A fitted model's guesses for known or invented materials (not calculations):

We ran ML-DFT (r2SCAN) on LaTiVO6 [No. 5] and found that its maximum shear piezoelectric coefficient d is 8 pC/N.